## Tb3AlZn3In6Ni3 (space group P21/m)
ML-r2SCAN results
plasma energy: 3.74 eV

## film of Ru3Ta on a-HfSiO4
ML-r2SCAN results
remark: a learned potential made the glass
W_sep (unrelaxed): 1.39 J/m^2